Task: estimate the ML-DFT (r2SCAN) result for Sr6LiAl11N6O14 (space group I4/m) (remark: without LO-TO splitting).
Answer: ω$_{max}$(Γ) 955 cm^-1

Task: estimate the ML-r2SCAN+rVV10 with HSE06 band edges result for tetragonal Ga$_2$Te$_5$(100) on an orthorhombic CaSc$_2$O$_4$(100) substrate, lattice match 2.
Answer: band offset VBM(film) − VBM(substrate) 0.19 eV

Task: estimate the ML-r2SCAN with HSE06 band edges result for Mg on Y's site in Y7Zr4OsO21 (space group P-1) (remark: further charges may be stable).
Answer: acceptor level (0/-) above E$_v$ 0.93 eV

Q: What does ML-r2SCAN+rVV10 give for C$_{10}$H$_{17}$Cl$_5$ORuZn$_2$ (space group P$\bar{1}$)?
A: The hole mass is 24.0 mₑ.